Mg9Sc9Zn16Pt8 [P4/m] was studied in ML-DFT-r2SCAN, where its atomization energy per atom equals 3.47 eV atom⁻¹.
Within ML-DFT-r2SCAN, KMoFe4 [F-43m] is found to have an atomization energy per atom of 3.81 eV atom⁻¹.
Ba8Pd2PtIn [P2/m] was studied in ML-DFT-r2SCAN, where its atomization energy per atom equals 3.16 eV atom⁻¹.
BaPdF6 [Cm] was studied in ML-DFT-r2SCAN, where its atomization energy per atom equals 3.99 eV atom⁻¹.
CaGeCl6 [Fm-3m] was studied in ML-DFT-r2SCAN, where its atomization energy per atom equals 3.33 eV atom⁻¹.
Within ML-DFT-r2SCAN, Rb6MnGd3O8(OH)4F2 [P1] is found to have an atomization energy per atom of 4.53 eV atom⁻¹.
Sc2Pt9Ag [P4/mmm] was studied in ML-DFT-r2SCAN, where its atomization energy per atom equals 5.93 eV atom⁻¹.
Within ML-DFT-r2SCAN, La6SeO12 [R-3] is found to have an atomization energy per atom of 6.27 eV atom⁻¹.